formula	symmetry	functional	predicted smallest direct gap [eV]
AuCrCl6	C2, no. 5	ML-r2SCAN+U+rVV10	1.54